{"formula": "ZnGa2SnN4", "sg": "I-42m", "xc": "ML-r²SCAN with spin–orbit coupling", "r2SCAN gap with the coupling [eV]": 1.09}
{"formula": "SrPt2AlSi", "sg": "P4/nmm", "xc": "ML-r²SCAN", "interband ε2 (5 eV)": 5.67}